Q: What does ML-DD-RSH-CAM give for the Np(Sc) defect in Np1 O6 Sc2 (#150) (remark: further charges may be stable)?
A: The acceptor level (0/1−) above Ev is 4.05 eV.

Task: estimate the ML-HSE result for the V(Nb) defect in Ba3 Nb2 O9 Sr1 (#164) (remark: further charges may be stable).
Answer: acceptor level (0/1−) above Ev 1.76 eV

Q: What does ML-HSE give for the Li(Mg) defect in B2 C2 Mg1 (#64) (remark: further charges may be stable)?
A: The acceptor level (0/1−) above Ev is 0.03 eV.

Task: estimate the ML-HSE result for the N(O) defect in Ba1 K1 O7 Si2 Y1 (#14) (remark: further charges may be stable).
Answer: acceptor level (0/1−) above Ev 2.54 eV

Task: estimate the ML-r2SCAN+rVV10 with HSE06 band edges result for the Te(Ca) defect in zinc-blende CaTe (remark: further charges may be stable).
Answer: acceptor level (0/1−) above Ev 2.14 eV

Task: estimate the ML-DD-RSH-CAM result for the Li(Mg) defect in ordered Mg0.75Zn0.25Se (#215) (remark: further charges may be stable).
Answer: acceptor level (0/1−) above Ev 1.17 eV

Task: estimate the ML-HSE result for Al on H's site in RbK(OH)2 (I4/m) (remark: further charges may be stable).
Answer: acceptor level (0/1−) above Ev 5.25 eV

Task: estimate the ML-HSE result for Ti on Lu's site in Lu2Ti4O11 (C2/c) (remark: further charges may be stable).
Answer: acceptor level (0/1−) above Ev 4.24 eV

Task: estimate the ML-HSE result for the S(Cl) defect in Cl4 Li2 Mg1 (#65) (remark: further charges may be stable).
Answer: acceptor level (0/1−) above Ev 2.62 eV

Q: What does ML-DD-RSH-CAM give for the V(P) defect in ordered Al0.5Ga0.5P (#160) (remark: further charges may be stable)?
A: The acceptor level (0/1−) above Ev is 1.50 eV.

Q: What does ML-r2SCAN with HSE06 band edges give for the Hf(Ta) defect in Al1 O4 Ta1 (#109) (remark: further charges may be stable)?
A: The acceptor level (0/1−) above Ev is 0.66 eV.

Task: estimate the ML-r2SCAN+rVV10 with HSE06 band edges result for the V(Cd) defect in Ba1 Cd3 S4 (#97) (remark: further charges may be stable).
Answer: acceptor level (0/1−) above Ev 0.78 eV

Q: What does ML-HSE give for the O(S) defect in Cu1 S2 Sb1 (#62) (remark: further charges may be stable)?
A: The acceptor level (0/1−) above Ev is 1.45 eV.

Q: What does ML-DD-RSH-CAM give for the Bi(O) defect in Ga1 In1 O4 Zn1 (#63) (remark: further charges may be stable)?
A: The acceptor level (0/1−) above Ev is 3.50 eV.

Q: What does ML-HSE give for Cd vacancy in Cd3SeS2 (Cmc21) (remark: further charges may be stable)?
A: The acceptor level (0/1−) above Ev is 0.96 eV.

Q: What does ML-r2SCAN+rVV10 with HSE06 band edges give for the C(Bi) defect in Ba2 Bi1 Mg1 Sb1 (#36) (remark: further charges may be stable)?
A: The acceptor level (0/1−) above Ev is 0.63 eV.

Q: What does ML-r2SCAN+rVV10 with HSE06 band edges give for the Ni(Li) defect in Al1 Li1 Te2 (#122) (remark: further charges may be stable)?
A: The acceptor level (0/1−) above Ev is 2.45 eV.

Task: estimate the ML-HSE result for Pt on In's site in InP (F-43m) (remark: further charges may be stable).
Answer: acceptor level (0/1−) above Ev 0.92 eV

Q: What does ML-HSE give for the N(O) defect in Ca1 O6 P2 (#9) (remark: further charges may be stable)?
A: The acceptor level (0/1−) above Ev is 2.46 eV.

Q: What does ML-r2SCAN with HSE06 band edges give for Sr on Ga's site in Sr2GaSbN4 (Pmn21) (remark: further charges may be stable)?
A: The acceptor level (0/1−) above Ev is 0.73 eV.

Task: estimate the ML-DD-RSH-CAM result for the N(S) defect in Ba2 Bi1 In1 S5 (#36) (remark: further charges may be stable).
Answer: acceptor level (0/1−) above Ev 0.81 eV

Q: What does ML-r2SCAN+rVV10 with HSE06 band edges give for the S(N) defect in Ba3 N2 Sb2 Sr3 (#194) (remark: further charges may be stable)?
A: The acceptor level (0/1−) above Ev is 1.61 eV.

Q: What does ML-HSE give for the V(Fe) defect in Fe1 S5 Th2 (#15) (remark: further charges may be stable)?
A: The acceptor level (0/1−) above Ev is 0.69 eV.

Q: What does ML-HSE give for the N(Se) defect in Al2 Se3 (#9) (remark: further charges may be stable)?
A: The acceptor level (0/1−) above Ev is 0.39 eV.